(001)-oriented Fe2RuSiSm surface (Cmcm, #63) by ML-DFT (r2SCAN) → specific surface energy 2.01 J/m^2
O24Rb4RhRuTe6 (Fmmm, #69) by ML-DFT (r2SCAN) → predicted energy band gap 0.36 eV
AgCdGaP2S2Si (P-421m, #113), cadmium vacancy, growth conditions most conducive to defect formation by ML-r²SCAN+rVV10 with HSE06 band edges (remark: further charges may be stable) → midgap formation energy 1.01 eV
AgLa(SO4)2 (P-1) by ML-DFT (r2SCAN) (remark: without LO-TO splitting) → top zone-centre optical mode 1203 1/cm
Ni-V-Ga compound NiV2Ga3 (Cmmm, #65) by ML-DFT (r2SCAN) → elastic shear modulus 79 GPa
In0.9375Al0.0625As0.5P0.5/AlxGa1−xAs (x = 0.5625) heterojunction, pseudomorphic on InP(001) by ML-HSE06 with spin–orbit coupling (remark: this method failed a lab check) → Ec(Al0.5625Ga0.4375As) - Ec(In0.9375Al0.0625As0.5P0.5) 0.59 eV
(010)-oriented B3KSe5 surface (P21212, #18), from the bulk band edges by ML-hybrid DFT (HSE06) → IP 5.62 eV
Ba-Ga-Zn compound Ba4GaZn12 (Im-3m, #229) by ML-DFT (r2SCAN) → plasma frequency ωp 3.79 eV
(101)-oriented At2CaH2 surface (C2/m, #12), from the bulk band edges by ML-hybrid DFT (HSE06) → IP 6.46 eV
InxGa1−xAs (x = 0.9375)/InxGa1−xP (x = 0.75) heterojunction, pseudomorphic on InP(001) by ML-HSE06 with spin–orbit coupling (remark: this method failed a lab check) → Ec(In0.75Ga0.25P) - Ec(In0.9375Ga0.0625As) 0.53 eV
amorphous Si43Al30Pd27 oxide by ML-DFT (r2SCAN) (remark: a learned potential made the glass) → energy of formation -2.59 eV per atom
As2C2Th3Y (R-3m, #166) by ML-DFT (r2SCAN) → resistivity ρ at 300 K 50 μΩ cm
Rh-Ti compound RhTi (Pm-3m, #221), (110) slab by ML-DFT (r2SCAN) → specific surface energy 1.63 J/m^2
V(110) bonded to KBr(001) (rock salt type) by ML-r²SCAN+rVV10 with HSE06 band edges → Schottky barrier to the conduction band 1.10 eV
amorphous MgSiAlTiOxNy (Mg:Si:Al:Ti = 40:40:12:8, O:N = 88:12) by an ML model of a learned potential → density (d) 2.78 g/cm3
amorphous Ti74Mo6Co11Ta9 by ML-DFT (r2SCAN) (remark: a learned potential made the glass; the modulus is about 15% above a fully relaxed glass's) → modulus of elasticity 95 GPa
amorphous As56Y28Al16 oxide by ML-DFT (r2SCAN) (remark: a learned potential made the glass) → predicted band gap (tail states included) 3.74 eV
lithium indium rhodium oxide (Li2InRhO4) (P2/m, #10), (011) slab by ML-DFT (r2SCAN) → specific surface energy 1.13 J/m^2
perovskite O3TbV (Pnma, #62), at T = 300 K by ML-r²SCAN+U → isotopically pure lattice thermal conductivity 7.1 W/(m K)
amorphous In16Al5Te76S3 by ML-r²SCAN with HSE06's shift (remark: a learned potential made the glass; this method failed a lab check) → predicted E_Tauc 0.72 eV
NbIr(101) on top of Nb2O5(100) by ML-r²SCAN+rVV10 with HSE06 band edges (remark: this method failed a lab check) → Schottky barrier to the conduction band 0.44 eV
Mg-Hf-Pd compound MgHf2Pd3 (P-3m1, #164) by ML-r²SCAN, quasi-harmonic to first order → direction-averaged linear expansion coefficient αL(300 K) computed with the r2SCAN functional 12.0 ppm/°C
(110)-oriented BaMnO6SrW surface (F-43m, #216), from the bulk band edges by ML-r²SCAN+U → IP 5.13 eV
Pd2As/F-terminated diamond(111) contact by ML-r²SCAN with HSE06 band edges (remark: this method failed a lab check) → Schottky barrier to the conduction band 1.09 eV
amorphous Hf59Y30Ta11 oxide by ML-DFT (r2SCAN) (remark: a learned potential made the glass) → static dielectric constant 19.6
AlTaO4 (Amm2), temperature: 300 by ML-DFT (r2SCAN) → r2SCAN-BTE orientationally averaged lattice thermal conductivity at 300 K in the isotopically pure limit 14.1 W/(m K)
a-Al2Ba2O5 in contact with InGaAs2 by ML-r²SCAN with hybrid band edges (remark: a learned potential made the glass; this method failed a lab check) → electron tunneling barrier 2.67 eV
LaZrAsO6 (P312) by ML-r²SCANh → high-frequency dielectric constant 3.79
Rh-Ir-Pt compound Rh4IrPt7 (P-3m1, #164), (10-13) slab by ML-DFT (r2SCAN) → specific surface energy 2.01 J/m^2
Mg-Hf-Au compound Mg2HfAu (Cmcm, #63) by ML-DFT (r2SCAN) → E_form -0.32 eV per atom
PS6Sn3 (P21/m, #11) by ML-r²SCAN+rVV10 → plasma frequency ωp 1.49 eV
Ir(111) bonded to LiF(001) (rock salt type) by ML-r²SCAN+rVV10 with HSE06 band edges → Schottky barrier to the conduction band 6.68 eV